Surrogate-model predictions

Formula, Space group, System, Functional, Remark, Result
alpha-quartz SiO2, P3221, Sr on Si's site next to Zn on Si's site, ML-predicted hybrid DFT (HSE06), -, "binding energy of the complex (Sr_Si^{1-} + Zn_Si^{1-} ⇌ (Sr_Si–Zn_Si)^{2-}, positive means attraction) 1.06 eV"
3C-SiC, F-43m, Be on Si's site next to interstitial F, surrogate hybrid DFT (HSE06), shallow levels aren't counted, trap level E_t − E_v (1+/0) 0.25 eV
bixbyite indium oxide, -, fluorine–nickel complex (F_O–Ni_i), ML-predicted hybrid DFT (HSE06), -, "binding energy of the complex (Fermi level at the host's own trapped hole's level, positive means attraction) -0.8 eV"
diamond cubic silicon, -, palladium–manganese complex (Pd_Si–Mn_i), ML-estimated hybrid DFT (HSE06), shallow levels aren't counted, trap level E_t − E_v (0/1−) 0.99 eV
alpha-alumina, R-3c, tin–vacancy complex (Sn_Al–v_Al), ML-hybrid DFT (HSE06), -, "binding energy of the complex (Fermi energy at the conduction band edge, positive means attraction) -0.5 eV"
B1 magnesium oxide, -, titanium–copper complex (Ti_Mg–Cu_i), estimated hybrid DFT (HSE06), -, "binding energy of the complex (Ti_Mg^{1+} + Cu_i^{1+} ⇌ (Ti_Mg–Cu_i)^{2+}, positive means attraction) -0.11 eV"
Si2N2O, Cmc21, Ga on O's site next to Re on Si's site, ML-hybrid DFT (HSE06), -, "binding energy of the complex (Ga_O^{2+} + Re_Si^{2+} ⇌ (Ga_O–Re_Si)^{4+}, positive means attraction) 0.14 eV"
wurtzite aluminum nitride, P63mc, boron–iodine complex (B_Al–I_N), ML-predicted hybrid DFT (HSE06), -, "binding energy of the complex (neutral pair from neutral constituents, positive means attraction) 1.67 eV"
hafnium silicate (HfSiO4), I41/amd, yttrium–sodium complex (Y_Hf–Na_i), ML-estimated hybrid DFT (HSE06), -, "binding energy of the complex (Y_Hf^{0} + Na_i^{1+} ⇌ (Y_Hf–Na_i)^{1+}, positive means attraction) 0.2 eV"
wurtzite ZnO, P63mc, Sc on Zn's site next to Sn on Zn's site, ML-estimated hybrid DFT (HSE06), shallow levels aren't counted, trap level E_t − E_v (3+/2+) 1.92 eV
aluminum arsenide (AlAs), F-43m, "diffusion of aluminum-site gallium via aluminum vacancies, zinc-blende, 3- charge state", estimated hybrid DFT (HSE06), -, migration barrier 1.95 eV
beta-gallium oxide, -, silver–hafnium complex (Ag_Ga–Hf_Ga), surrogate hybrid DFT (HSE06), -, "binding energy of the complex (Fermi level at the host's own trapped hole's level, positive means attraction) -0.2 eV"
tetragonal SrTiO3, I4/mcm, Ag on Sr's site next to Sr on O's site, ML-hybrid DFT (HSE06), shallow levels aren't counted, trap level E_t − E_v (6+/5+) 0.34 eV
α-quartz germanium dioxide, -, aluminum–arsenic complex (Al_Ge–As_O), ML-hybrid DFT (HSE06), shallow levels aren't counted, trap level E_t − E_v (0/1−) 3.7 eV
h-boron nitride, P63/mmc, niobium–oxygen complex (Nb_B–O_N), ML-predicted hybrid DFT (HSE06), -, "binding energy of the complex (Fermi energy at the conduction band edge, positive means attraction) 3.57 eV"
ordered Hf0.5Zr0.5O2, Pc, "tantalum–tantalum complex (Ta_Hf–Ta_Hf), chemically ordered alloy", estimated hybrid DFT (HSE06), shallow levels aren't counted, trap level E_t − E_v (3−/4−) 5.35 eV
La2O3, P-3m1, "Bi migration by the interstitial mechanism, hexagonal, charge +5", ML-predicted hybrid DFT (HSE06), -, migration barrier 1.61 eV
rhombohedral lanthanum aluminate, -, lithium–chromium complex (Li_Al–Cr_i), ML-hybrid DFT (HSE06), shallow levels aren't counted, trap depth E_c − E_t (1+/0) 2.96 eV
monoclinic zirconia, P21/c, tantalum–tungsten complex (Ta_Zr–W_Zr), ML-predicted hybrid DFT (HSE06), -, "binding energy of the complex (Ta_Zr^{0} + W_Zr^{1-} ⇌ (Ta_Zr–W_Zr)^{1-}, positive means attraction) 0.15 eV"
yttrium oxyfluoride (YOF), R-3m, "ruthenium interstitial migration, rhombohedral, 3+ charge state", estimated hybrid DFT (HSE06), -, migration barrier 2.29 eV
sphalerite-type cadmium telluride, -, chlorine–zinc complex (Cl_Te–Zn_Cd), ML-hybrid DFT (HSE06), -, "binding energy of the complex (neutral pair from neutral constituents, positive means attraction) 0.06 eV"
baddeleyite-type hafnium oxide, -, magnesium–oxygen complex (Mg_Hf–O_i), ML-hybrid DFT (HSE06), -, "binding energy of the complex (Mg_Hf^{0} + O_i^{0} ⇌ (Mg_Hf–O_i)^{0}, positive means attraction) 1.41 eV"
MoS2, P63/mmc, "F migration by the interstitial mechanism, bulk 2H, charge +1", surrogate DFT (r2SCAN), -, migration barrier 1.41 eV
gallium phosphide (GaP), F-43m, "diffusion of phosphorus-site silicon via phosphorus vacancies, zinc-blende, 2- charge state", ML-estimated DFT (r2SCAN), -, migration barrier 2.9 eV
cubic gallium arsenide, -, silicon–beryllium complex (Si_As–Be_i), ML-predicted hybrid DFT (HSE06), -, "binding energy of the complex (Fermi energy at the conduction band edge, positive means attraction) 0.33 eV"
wurtzite GaN, P63mc, Cl on N's site next to Se on N's site, estimated hybrid DFT (HSE06), shallow levels aren't counted, trap level E_t − E_v (3+/1+) 2.62 eV
cuprite cuprous oxide, -, gallium–zirconium complex (Ga_O–Zr_Cu), surrogate hybrid DFT (HSE06), -, "binding energy of the complex (neutral pair from neutral constituents, positive means attraction) 2.81 eV"
gallium antimonide (GaSb), F-43m, "zirconium interstitial migration, zinc-blende, 1+ charge state", estimated DFT (r2SCAN), -, migration barrier 1.69 eV
germanium (Ge), Fd-3m, "yttrium interstitial migration, diamond-cubic, 3+ charge state", ML-estimated DFT (r2SCAN), -, migration barrier 1.4 eV
beta-silicon nitride, -, hafnium–manganese complex (Hf_Si–Mn_i), ML-hybrid DFT (HSE06), shallow levels aren't counted, trap level E_t − E_v (1+/0) 3 eV